Rough figures, taken from calculations and perturbed at random.

With exchange and correlation described by approximate DFT (r2SCAN), the upper bound on the migration barrier (within the (0 0 1) plane) for interstitial Sb diffusion in ordered crystalline IGZO (P2/m, charge state +3) (remark: In r2SCAN a form with the displaced host atom further from the guest, or the host further rearranged, lies up to 0.3 eV below the lowest compact form) is 1.43 eV.
For a solid solution of palladium in platinum at a temperature of 650 K, the free energy of segregation to grain boundaries expected from approximate DFT (r2SCAN) is -0.02 eV.
Next is the H–Ag complex (H_i–Ag_Cd) in zinc-blende cadmium telluride (F-43m), where approximate hybrid DFT (HSE06) puts the binding energy (positive if they attract) (between neutral defects) at about 2.30 eV.
At the approximate hybrid DFT (HSE06) level, the transition level above valence band (+1/0) for the P–Al complex (P_Si–Al_Si) in sinoite (disilicon dinitride oxide) is 0.56 eV.
Property: segregation energy from the bulk; system: the P-on-Ge defect in atomic layer 2 (site 1, next to 2 Ge and 2 Si atoms) of the Si0.5Ge0.5/amorphous Ti0.50(Si,Ge)0.50 junction, sample 2; approximate HSE06 + SOC value: about -0.90 eV.
Approximate hybrid DFT (HSE06) puts the segregation energy (from the interior of In0.5Ga0.5P) for Cu_i at the In0.5Al0.5P/In0.5Ga0.5P(001) heterointerface (1.55×10¹⁴/cm²) at about -0.02 eV.
The short answer is that the approximate hybrid DFT (HSE06) binding energy (positive if they attract) (between neutral defects) for the Si–C complex (Si_In–C_As) in CuAu-I ordered InGaAs2 (P-4m2, modeled as an ordered alloy) (remark: C_As–Si_In(0) can rearrange into a lower defect) is 1.35 eV.
If you need the binding energy (positive if they attract) (Sn_In(+1) + v_O(+2) → Sn_In–v_O(+3)) for the vacancy–Sn complex (V_O–Sn_In) in InGaZnO4 (IGZO) (P2/m, modeled as an ordered alloy), approximate hybrid DFT (HSE06) gives -0.81 eV.
With the approximate DFT (r2SCAN) functional, the activation energy of diffusion for Rh-vacancy-assisted migration of Rh-site Ag in fcc rhodium metal (Fm-3m) works out to about 3.42 eV.
If you need the shift of the electron barrier for the Sn impurity occupying Si site 1 in atomic plane 1 of an amorphous Ti0.62(Si,Ge)0.38 contact to Si0.5Ge0.5 (sample 3, neighbouring atoms: 3 Ti, 2 Ge and 1 Si), approximate HSE06 + SOC gives about -0.26 eV.
According to approximate DFT (r2SCAN), the energy relative to the main interface site (in place of Si, in the interior of Si0.5Ge0.5) for Si0.5Ge0.5 on Ge(001) with a substitutional Mg impurity (Ge or Si site) at the interface (1.55×10¹⁴/cm²) (remark: the alloy is an ordered stand-in) equals 0.40 eV.
We report the approximate DFT (r2SCAN) transition level above valence band (+2/+1) for La on Zr's site next to Ta on Hf's site in HfZrO4 (Pc, an ordered alloy) (remark: the host may rearrange around La_Zr–Ta_Hf(+2)) as about -0.19 eV.
